tetragonal Nb1 Rh4 Sr2 Ta1 (P-4m2) by ML-r2SCAN → Drude plasma frequency 3.35 eV
orthorhombic Au1 In4 Ni1 Sr2 (Amm2) by ML-r2SCAN → Drude plasma frequency 4.10 eV
YZrFe4 (F-43m) by ML-r2SCAN → Drude plasma frequency 3.29 eV
rhombohedral Ag2 Al7 Y3 (R-3m) by ML-r2SCAN → Drude plasma frequency 3.73 eV
tetragonal Al1 Au2 Ga1 Sr1 (I-4m2) by ML-r2SCAN → Drude plasma frequency 5.82 eV
tetragonal Ag1 Mn2 Pd2 (I-4) by ML-r2SCAN → Drude plasma frequency 3.29 eV
tetragonal Bi2 In3 P4 Ru1 (P-4m2) by ML-r2SCAN → Drude plasma frequency 3.55 eV
tetragonal Nb4 S4 Ta1 (I4/m) by ML-r2SCAN → Drude plasma frequency 3.12 eV
monoclinic Au7 Ca7 Mg2 Sr15 Zn8 (P2/m) by ML-r2SCAN → Drude plasma frequency 2.19 eV
trigonal Ca1 Sn2 (P-3m1) by ML-r2SCAN, from the Fermi surface → average plasma frequency ωp 1.62 eV
orthorhombic Mo3 Os4 Ti1 (Pmmm) by ML-r2SCAN → Drude plasma frequency 5.94 eV
Sr4Fe3Ni8Ge2As7 (P-4m2) by ML-r2SCAN → Drude plasma frequency 2.34 eV
hexagonal Al4 Hf1 Nb1 (P-6m2) by ML-r2SCAN → Drude plasma frequency 3.44 eV
orthorhombic As1 Zr3 (Cmcm) by ML-r2SCAN → Drude plasma frequency 2.52 eV
tetragonal Ac1 Lu2 Sn3 Ta3 (P4/nmm) by ML-r2SCAN → Drude plasma frequency 2.87 eV
monoclinic Au2 Hg1 Pd8 (C2/m) by ML-r2SCAN → Drude plasma frequency 4.14 eV
orthorhombic B3 Mo1 Sc1 (Cmcm) by ML-r2SCAN → Drude plasma frequency 3.50 eV
orthorhombic Cu1 S5 Y7 (Cmcm) by ML-r2SCAN → Drude plasma frequency 2.65 eV
orthorhombic Cu2 Hg1 O4 Sn2 (Pmn21) by ML-r2SCAN+rVV10, from the Fermi surface → average plasma frequency ωp 2.16 eV
rhombohedral Ta2 Zn7 (R-3m) by ML-r2SCAN → Drude plasma frequency 3.52 eV
cubic Ag2 Bi5 O7 (Fd-3m) by ML-r2SCAN+rVV10 → Drude plasma frequency 1.53 eV
monoclinic Ge1 Nb3 Ti4 (Cm) by ML-r2SCAN → Drude plasma frequency 2.47 eV
tetragonal Fe2 Nb1 Pt3 (P4/mmm) by ML-r2SCAN → Drude plasma frequency 5.01 eV
orthorhombic B4 Fe2 Mg1 (Pbca) by ML-r2SCAN → ħω_p (r²SCAN) 1.65 eV
hexagonal Cu1 Ga3 Rh4 (P-6m2) by ML-r2SCAN → Drude plasma frequency 4.81 eV
tetragonal Co1 Dy4 Mn1 P6 Pt8 (I4mm) by ML-r2SCAN → Drude plasma frequency 2.91 eV
Ca2NiRh3 (R-3m) by ML-r2SCAN → Drude plasma frequency 4.08 eV
Ni2Ir3Pd3Rh (P-31m) by ML-r2SCAN → Drude plasma frequency 5.15 eV
hexagonal As1 Ge2 Sc6 (P-62m) by ML-r2SCAN → Drude plasma frequency 1.93 eV
Ta4Nb4Mo3 (C2/m) by ML-r2SCAN → Drude plasma frequency 5.90 eV
trigonal Ag7 Hg2 Mg1 Pt4 (P-3m1) by ML-r2SCAN → Drude plasma frequency 6.02 eV
orthorhombic Cu7 Sc1 Zn5 (Imm2) by ML-r2SCAN → Drude plasma frequency 5.15 eV